Machine-learning estimates, not calculations

| Compound | Theory | Remark | Work of separation [J/m²] |
|---|---|---|---|
| body-centered cubic Li(111)/tetragonal Mo₅Si₃(110) interface | estimated r2SCAN+rVV10 | - | 2.5 |
| CaF2-type NiSi₂(111)/full-Heusler Co₂FeSi(111) interface | estimated r2SCAN+rVV10 | - | 4.68 |
| orthorhombic SrGd₂O₄(100)/rhombohedral Sr₂NI(0001) interface | estimated r2SCAN+rVV10 | - | 0.24 |
| orthorhombic Fe₃Al₂Si₄(021)/rhombohedral InSe(0001) interface | estimated r2SCAN+rVV10 | this method failed a lab check: work of separation | 0.67 |